Surrogate-model predictions

Calculations on K3Sb(10-10) (P6_3/mmc) on top of CaCrO4(110) (I4_1/amd) with surrogate r²SCAN+rVV10 yield a work of separation of 0.6 J/m². With surrogate r²SCAN+rVV10, we obtain for Ir(110) (Fm-3m) on top of YP(100) (Fm-3m) a work of separation of 3.8 J/m². Calculations on AlSb(110) (F-43m) on top of RuTe2(100) (Pa-3) with surrogate r²SCAN+rVV10 yield a work of separation of 1.1 J/m². With surrogate r²SCAN+rVV10, we obtain for P63/mmc Be(0001) on P-3m1 Pd3P2S8(0001) (remark: this method failed a lab check: work of separation) a work of separation of 0.9 J/m². Calculations on Fd-3m LiGa(110) on Im-3m Mo(110) with surrogate r²SCAN+rVV10 yield a work of separation of 3.4 J/m². With surrogate r²SCAN+rVV10, we obtain for a Ce(001)/LaScO3(100) stack (remark: this method failed a lab check: a work of adhesion's change between two substrates) a work of separation of 1.7 J/m². Calculations on ScAl3(110) (Pm-3m) on top of MgGeAs2(110) (I-42d) with surrogate r²SCAN+rVV10 (remark: this method failed a lab check: work of separation) yield a work of separation of 1.6 J/m². Calculations on a RuAl(110)/TiB(210) stack with surrogate r²SCAN+rVV10 (remark: this method has passed no lab check, and failed one on pairs that react) yield a work of separation of 4.6 J/m². With surrogate r²SCAN+rVV10, we obtain for Pm-3m ScAl3(111) on R-3m B(10-11) (remark: this method failed a lab check: work of separation) a work of separation of 3.1 J/m². With surrogate r²SCAN+rVV10, we obtain for Cr5B3(112) (I4/mcm) on top of TaAs(101) (I4_1md) a work of separation of 4 J/m². Calculations on a Hf(0001)/HfGeO4(112) stack with surrogate r²SCAN+rVV10 (remark: this method failed a lab check: a work of adhesion's change between two substrates) yield a work of separation of 3.4 J/m². Calculations on ZrN(100) (Fm-3m) on top of CdAs2O6(10-10) (P-31m) with surrogate r²SCAN+rVV10 (remark: this method failed a lab check: work of separation) yield a work of separation of 3.5 J/m². With surrogate r²SCAN+rVV10, we obtain for a Cr(110)/ZnF2(100) stack (remark: this method has passed no lab check, and failed one on pairs that react) a work of separation of 2.1 J/m². Calculations on Pt2Si(101) (I4/mmm) on top of HfSe3(101) (P2_1/m) with surrogate r²SCAN+rVV10 (remark: this method failed a lab check: work of separation) yield a work of separation of 1 J/m². With surrogate r²SCAN+rVV10, we obtain for P63/mmc Tm(0001) on F-43m AlSb(110) (remark: this method failed a lab check: work of separation) a work of separation of 2.2 J/m². With surrogate r²SCAN+rVV10, we obtain for Ag(100) (Fm-3m) on top of ZnSnAs2(100) (I-42d) (remark: this method failed a lab check: work of separation) a work of separation of 1.3 J/m². Calculations on LuPd(100) (Pm-3m) on top of V3S(110) (I-42m) with surrogate r²SCAN+rVV10 yield a work of separation of 2.9 J/m². Calculations on ScSb(100) (Fm-3m) on top of C(100) (Fd-3m) with surrogate r²SCAN+rVV10 (remark: this method failed a lab check: work of separation) yield a work of separation of 2.9 J/m². With surrogate r²SCAN+rVV10, we obtain for Fm-3m Pt(110) on Pnma NaMgF3(001) (remark: this method failed a lab check: work of separation) a work of separation of 0.7 J/m². With surrogate r²SCAN+rVV10, we obtain for Pd2B(010) (Pnnm) on top of TaBO4(110) (I4_1/amd) (remark: this method failed a lab check: work of separation) a work of separation of 0.9 J/m². Calculations on Cmcm NiB(010) on Fm-3m Co2MnGe(100) with surrogate r²SCAN+rVV10 yield a work of separation of 4.7 J/m². Calculations on Y3Ge4(001) (Cmcm) on top of MoO2(100) (P4_2/mnm) with surrogate r²SCAN+rVV10 yield a work of separation of 1.8 J/m². Calculations on NbSi2(0001) (P6_222) on top of CaAg(010) (Cmcm) with surrogate r²SCAN+rVV10 yield a work of separation of 1.8 J/m².